Calculated results with some random noise added

InGaZnO4 in P2/m, complex of Al substituting for Ga and N at an O site, an ordered alloy by approximate HSE06 → binding energy, neutral complex from neutral partners 0.17 eV
hexagonal GaN, Mn on Ga's site next to Sc on Ga's site by approximate HSE06 → pair binding energy (Mn_Ga(+2) + Sc_Ga(0) → Mn_Ga–Sc_Ga(+2)) 0.09 eV
monoclinic HfO2 in P21/c, one N atom in an interstitial position paired with a single N interstitial at nearest-neighbour distance by approximate HSE06 (remark: N_i can rearrange into a lower defect) → binding energy of the complex formed via N_i(0) + N_i(0) → N_i–N_i(0) 3.42 eV
rhombohedral LaAlO3, complex of the Al vacancy and a H atom at an interstitial site by approximate HSE06 → pair binding energy for a Fermi level at the conduction band's bottom 0.01 eV
diamond cubic Si in Fd-3m, 1NN complex of substitutional Sn on the Si site with Ge occupying one Si site by approximate HSE06 → complex binding energy, Ge_Si(0) + Sn_Si(0) → Ge_Si–Sn_Si(0) 0.51 eV
3C-SiC, B_C-B_C complex by approximate HSE06 → binding energy of the complex formed via B_C(0) + B_C(0) → B_C–B_C(0) 1.17 eV
orthorhombic Si2N2O, nearest-neighbor pair of a V_N vacancy and O on the N site by approximate HSE06 (remark: v_N can rearrange into a lower defect) → binding energy associated with O_N(0) + v_N(-1) → O_N–v_N(-1) 1.47 eV
beta-Ga2O3 in C2/m, F on O's site next to Fe on Ga's site by approximate HSE06 → binding energy (positive if they attract) (F_O(+1) + Fe_Ga(+1) → F_O–Fe_Ga(+2)) -0.78 eV
HfZrO4 in Pc, N_O substitution paired with a Ti atom occupying a Hf site, an ordered alloy by approximate HSE06 → fixed-charge binding energy for N_O(+1) + Ti_Hf(0) → N_O–Ti_Hf(+1) 0.55 eV
wurtzite AlN, Al vacancy next to Sc on the Al sublattice by approximate HSE06 (remark: Sc_Al–v_Al can rearrange into a lower defect; v_Al can rearrange into a lower defect) → pair binding energy for a Fermi level at the valence band's top -0.16 eV
wurtzite ZnO, S on O's site next to interstitial Li by approximate HSE06 → binding energy of the pair in charge state +1 -0.15 eV
zinc-blende AlAs in F-43m, O-on-As substitution paired with Si substituting for Al at nearest-neighbour distance by approximate HSE06 → binding energy (positive if they attract) (O_As(0) + Si_Al(+1) → O_As–Si_Al(+1)) 0.08 eV
bixbyite Y2O3, nearest-neighbor pair of Ge in place of one Y atom and Ge substituting for Y by approximate HSE06 → association energy for Ge_Y(-1) + Ge_Y(-1) → Ge_Y–Ge_Y(-2) 0.11 eV
SiGe, ordered as zinc blende (the real alloy is random), complex of B replacing a Si atom and B on the Si site by approximate HSE06 (remark: B_Si–B_Si(-2) can rearrange into a lower defect; B_Si(-1) can rearrange into a lower defect) → complex binding energy with E_F at the valence band's top -0.42 eV
zinc-blende InP, Cd on In's site next to Sn on In's site by approximate HSE06 → E_B (neutral) 1.71 eV
diamond, O at a site normally held by C paired with the V_C defect at nearest-neighbour distance by approximate HSE06 → binding energy associated with O_C(+1) + v_C(+1) → O_C–v_C(+2) 4.54 eV